Estimates for ideal, clean interfaces

At the surrogate r²SCAN+rVV10 level, P-3m1 Sb2Te(0001) on P42/mnm RuO2(100) shows a work of separation of 0.78 J/m².
At the surrogate r²SCAN+rVV10 level, the orthorhombic Ti3B4(001)/trigonal Sm2O2S(0001) interface (remark: this method failed a lab check: work of separation) shows a work of separation of 2.22 J/m².
According to surrogate r²SCAN+rVV10, the β-DyH2(111)/cubic Ar(111) interface (remark: this method failed a lab check: work of separation) has a work of separation of 0.2 J/m².
According to surrogate r²SCAN+rVV10, the tetragonal ZrS(001)/rhombohedral CrGeTe3(0001) interface (remark: this method failed a lab check: work of separation) has a work of separation of 0.43 J/m².
According to surrogate r²SCAN+rVV10, an Au(111) coating on LaAlO3(10−14) (remark: this method failed a lab check: a work of adhesion's change between two substrates) has a work of separation of 0.78 J/m².
At the surrogate r²SCAN+rVV10 level, Fm-3m Cu(100) on P21/m TaSe3(10-1) shows a work of separation of 0.9 J/m².
According to surrogate r²SCAN+rVV10, the cubic LaPb3(111)/rhombohedral Sb(0001) interface has a work of separation of 0.62 J/m².
At the surrogate r²SCAN+rVV10 level, the orthorhombic Nb3B4(101)/rhombohedral Sb(01-15) interface shows a work of separation of 2.36 J/m².
At the surrogate r²SCAN+rVV10 level, the orthorhombic PdSi(011)/face-centered cubic Au(100) interface shows a work of separation of 2.47 J/m².
At the surrogate r²SCAN+rVV10 level, P63/mcm Hf5Ge3(10-11) on I4/mcm CuAl2(101) shows a work of separation of 3.19 J/m².
According to surrogate r²SCAN+rVV10, a Pd(111) coating on YSi(010) (remark: this method has passed no lab check, and failed one on pairs that react) has a work of separation of 3.59 J/m².
At the surrogate r²SCAN+rVV10 level, the orthorhombic Zr2Se(010)/cubic GeTe(111) interface (remark: this method failed a lab check: work of separation) shows a work of separation of 1.9 J/m².